amorphous Hf–Sc–Ti–Zr–O (15.2 at.% Hf, 12.8 at.% Sc, 5 at.% Ti, 2.5 at.% Zr and 64.5 at.% O) by ML-r2SCAN+rVV10 (remark: a learned potential made the glass) => Young's modulus 141 GPa
Ga(010) on B-ended HfB2(0001) (aluminium diboride structure) by ML-r2SCAN+rVV10 (remark: this method failed a lab check) => work of separation 2.99 J/m²
amorphous Ti–Si–Zr–O (18.3 at.% Ti, 9.3 at.% Si, 5.7 at.% Zr and 66.7 at.% O) by ML-r2SCAN+rVV10 (remark: a learned potential made the glass) => formation energy -3.24 eV/atom
monoclinic CoMn₄O₅ (space group C2/m, monoclinic), (101) surface plane by ML-r2SCAN+U => ionization energy 4.02 eV
cubic Au₃Mn₄O₁₂ (space group Im-3, cubic) by ML-r2SCAN+U => shear modulus 111 GPa
Li2CoGeTe4 (space group Pc), (010) surface, from the bulk band edges by ML-r²SCAN => ionization energy 5.30 eV
cubic NaBr(100)/monoclinic Ga₄GeO₈(001) heterojunction by ML-r2SCAN+rVV10 with HSE06 band edges => valence offset (film less substrate) 1.26 eV
Sn(100)/ZrO₂(110) (polar orthorhombic hafnia structure) by ML-r2SCAN+rVV10 with HSE06 band edges => electron barrier 1.86 eV